Machine-learning estimates, not calculations

surrogate r2SCAN+rVV10 predicts that Sb(0001)/Nb₃Te₄(10-10) has a work of separation (WoS) of 0.72 J/m². surrogate r2SCAN+rVV10 predicts that Ta₃Al₂C(100)/Y₂C(10-14) has a work of separation (WoS) of 2.96 J/m². surrogate r2SCAN+rVV10 predicts that Ni₂Si(100)/Ti₃InN(111) has a work of separation (WoS) of 4 J/m². surrogate r2SCAN+rVV10 gives VB₂(10-12)/tetragonal HfO₂(100) (remark: this method failed a lab check: work of separation) a work of separation (WoS) of 2.1 J/m².